Rough figures, taken from calculations and perturbed at random.

The approximate HSE06 data give the (−1/−2) defect level above the top of the valence band for Sn on Si's site next to interstitial O in alpha-quartz SiO2 (P3221) (remark: the host may rearrange around Sn_Si–O_i(-1)) as 3.6 eV.
Within approximate r2SCAN with HSE06 band edges, the Schottky barrier Φ<sub>n</sub> for H-terminated diamond(111) covered by Nb (remark: this method failed its lab check) comes to 4.97 eV.
What does approximate r2SCAN+rVV10 with HSE06 band edges give for the barrier height for electrons going from CdS to SrMg<sub>2</sub>As<sub>2</sub> of a SrMg<sub>2</sub>As<sub>2</sub>(10-11) (P-3m1)/CdS(10-10) (P6<sub>3</sub>mc) heterostructure? 1.0 eV.
The (+2/0) defect level above the top of the valence band that approximate r²SCAN assigns to the oxygen–hydrogen complex (O<sub>N</sub>–H<sub>i</sub>) in wurtzite aluminium nitride (P6<sub>3</sub>mc) is about 2.04 eV.
In the case of Cr<sub>3</sub>Nb/a-Al<sub>2</sub>O<sub>3</sub> (remark: a learned potential made the glass), the unrelaxed W<sub>sep</sub> from approximate r²SCAN is 2.4 J/m².
System: Sc<sub>2</sub>O<sub>2</sub>S(0001) (P6<sub>3</sub>/mmc) covered by LuIr<sub>2</sub>(111) (Fd-3m) (remark: this method failed a lab check: a barrier's change between two metals on one substrate); functional: approximate r2SCAN+rVV10 with HSE06 band edges; Schottky barrier Φ<sub>p</sub>: 3.06 eV.
For the barrier height for holes going from Si<sub>0.28125</sub>Ge<sub>0.71875</sub> to Si<sub>0.96875</sub>Ge<sub>0.03125</sub> for the SiGe (Ge content 71.875%)/SiGe (Ge content 3.125%) interface on a (001) Si<sub>0.75</sub>Ge<sub>0.25</sub> substrate, the approximate HSE06+SOC value is about 0.56 eV.
When tantalum in molybdenum at 650 K is treated with approximate r²SCAN, the strongest segregation energy is about -0.1 eV.
The approximate PBE0 value of the (+2/+1) defect level above the top of the valence band for the hafnium–sulfur complex (Hf<sub>Si</sub>–S<sub>O</sub>) in α-quartz silicon(IV) oxide (P3<sub>2</sub>21) (remark: the host may rearrange around Hf_Si–S_O(+2)) is about 1.24 eV.
The metastable (+3/+2) defect level above the top of the valence band that approximate PBE0 assigns to the germanium–nitrogen complex (Ge<sub>In</sub>–N<sub>O</sub>) in bixbyite diindium trioxide (Ia-3) is 1.34 eV.
Based on approximate HSE06+SOC, the n-SBH change for B for Si in plane 5 (site 2, with 4 Si as neighbours) at a contact of amorphous Ti0.50Si0.50 on Si, sample 10 is estimated at about 1.28 eV.
With the approximate r2SCAN (Ansatz, on VASP's structure, k points: 4) functional, the E<sub>seg</sub> (bulk → site) for a-Mo<sub>0.33</sub>Si<sub>0.67</sub>/Si interface model 2 with Sb_Si in plane 2 (site 4, 4 Si in the first shell) works out to -1.03 eV.
Based on approximate HSE06, the energy of the highest-lying transition state in which the impurity atom moves for N migration by the vacancy mechanism in Sc2O3 (Ia-3, bixbyite, on O's site, paired with a vacancy of O, charge -1) is estimated at about 2.7 eV.
The table lists the approximate r²SCAN relative energy when substituting for N in the first In<sub>0.25</sub>Ga<sub>0.75</sub>N atomic layer (main interface site = 0) for Sb substituting for N at the In<sub>0.25</sub>Ga<sub>0.75</sub>N/GaN(0001) heterointerface (incorporated dose: 2.85x10^14 at/cm2) as about 0.01 eV.
The approximate r2SCAN with HSE06 band edges prediction for the Schottky barrier Φ<sub>p</sub> of crystalline Tc/a-HfO<sub>2</sub>, with 4.5 interfacial O atoms per nm² (remark: a learned potential made the glass; doubtful) is 3.58 eV.
[approximate HSE06] The binding energy E<sub>b</sub> (neutral defects, positive = bound) for the strontium–tungsten complex (Sr<sub>Hf</sub>–W<sub>Hf</sub>) in monoclinic hafnium(IV) oxide (P2<sub>1</sub>/c) (remark: the host may rearrange around Sr_Hf(0)) is about 5.50 eV.
According to approximate r2SCAN with HSE06 band edges, the Schottky barrier Φ<sub>n</sub> for c-BN(001) covered by CaSi (remark: this method failed its lab check) equals 2.73 eV.
Question: For the aluminum–yttrium complex (Al<sub>Zr</sub>–Y<sub>Hf</sub>) in monoclinic hafnium zirconate (Pc, ordered alloy), what is the metastable (−1/−2) defect level below the bottom of the conduction band in approximate HSE06? Answer: about 4.16 eV.
